Rough figures, taken from calculations and perturbed at random.

For a system consisting of the Na-N pair (NaMg–NO) in MgO, the approximate DFT-HSE06 binding energy of the complex for N$_{O}$[+] + Na$_{Mg}$[-] → (N$_{O}$-Na$_{Mg}$)[0] (energy cost of separating the pair) is 0.56 eV.
Approximate DFT-r2SCAN | the Si-O pair (SiB–ON) in h-BN (P6$_3$/mmc, hexagonal) | binding energy of the complex for O$_{N}$[+] + Si$_{B}$[+] → (O$_{N}$-Si$_{B}$)[2+] (energy cost of separating the pair) | about -1.10 eV
For reference, the approximate DFT-HSE06 binding energy of the complex for E$_F$ at the CBM (energy cost of separating the pair) for the vacancy-Te pair (VSb–TeSb) in GaSb (remark: Te_Sb–v_Sb can rearrange into a lower defect; v_Sb(-1) can rearrange into a lower defect; v_Sb can rearrange into a lower defect) is about 0.8 eV.
Here the binding energy of the complex for V$_{Se}$[0] + V$_{W}$[-] → (V$_{Se}$-V$_{W}$)[-] (energy cost of separating the pair) for a tungsten–selenium divacancy (VW–VSe) in 2H-WSe$_2$ (remark: a lower state of v_Se–v_W(-1) may be missing) is given by approximate DFT-HSE06 as 2.4 eV.
